Estimates from a network trained on simulations (not simulated directly).

Task: estimate the ML-r2SCAN result for the (101) surface of YPd5Hg2 in I4/mmm.
Answer: surface energy per unit area 1.26 J/m²

Q: What does ML-r2SCAN give for the (201̄) surface of monoclinic Mg₃C₂ in C2/m?
A: The surface energy per unit area is 0.78 J/m².

Q: What does ML-r2SCAN+rVV10 give for the (010) surface of CHKN2 in P212121?
A: The surface energy per unit area is 0.34 J/m².

Q: What does ML-r2SCAN+rVV10 give for the (010) surface of Sb8Se3O9 in P-1?
A: The surface energy per unit area is 0.29 J/m².